Machine-learning estimates, not calculations

[estimated r²SCAN+rVV10] γ′-Cu3Al(001)/cubic TlBr(110) interface (remark: this method failed a lab check: work of separation): work of separation = 0.72 J m⁻²
[estimated r²SCAN+rVV10] cubic LaRh2(111)/fcc Cu(100) interface: work of separation = 2.63 J m⁻²
[estimated r²SCAN+rVV10] B20 PdGa(110)/chalcopyrite CuBS2(101) interface (remark: this method failed a lab check: work of separation): work of separation = 1.51 J m⁻²
[estimated r²SCAN+rVV10] η′-Cu6Sn5(100)/rhombohedral Ba3W2O9(01-12) interface (remark: this method failed a lab check: work of separation): work of separation = 0.57 J m⁻²
[estimated r²SCAN+rVV10] rhombohedral Ti2O3(01-12)/D03 LaMg3(110) interface: work of separation = 1.67 J m⁻²
[estimated r²SCAN+rVV10] orthorhombic YGe(111)/tetragonal Nb3B2(111) interface: work of separation = 3.05 J m⁻²
[estimated r²SCAN+rVV10] Fd-3m ZrMo2(111) on R-3m B6As(01-12) (remark: this method failed a lab check: work of separation): work of separation = 4.09 J m⁻²
[estimated r²SCAN+rVV10] P4132 Mo3Al2C(110) on Immm Ti3B4(001): work of separation = 3.8 J m⁻²
[estimated r²SCAN+rVV10] fcc Pb(111)/cubic CaS(100) interface (remark: this method failed a lab check: work of separation): work of separation = 0.44 J m⁻²
[estimated r²SCAN+rVV10] scheelite-type SrZnF4(001)/kesterite Cu2ZnSnS4(001) interface: work of separation = 0.75 J m⁻²
[estimated r²SCAN+rVV10] fcc Pd(111)/trigonal ZrS2(0001) interface (remark: this method failed a lab check: work of separation): work of separation = 1.51 J m⁻²
[estimated r²SCAN+rVV10] trigonal Ti3O(0001)/cubic HfRu(111) interface: work of separation = 4.97 J m⁻²